Machine-learning estimates, not calculations

According to ML-estimated HSE, Be on Hf's site next to La on Hf's site in monoclinic HfO2 (space group P21/c) (remark: shallow levels aren't counted) has a transition level above valence band (0/-1) of 1.05 eV.
At the ML-estimated HSE level, the vacancy-K pair (V_O–K_i) in m-zirconium oxide (remark: shallow levels aren't counted) shows a transition level above valence band (+1/0) of 4.61 eV.